Surrogate-model predictions

compound; theory; remark; W_sep [J/m²]
hexagonal Pt2Si3 (0001) on cubic Fe (100); ML-r2SCAN+rVV10; -; 3.9
Pm-3m Na3OCl(100) on Fm-3m BaTe(100); ML-r2SCAN+rVV10; -; 0.5
orthorhombic Cu2GeTe3 (010) on cubic C (110); ML-r2SCAN+rVV10; this method failed a lab check: work of separation; 1.9
Fm-3m LaS(100) on R-3m CuRhO2(01-12); ML-r2SCAN+rVV10; this method failed a lab check: work of separation; 2.6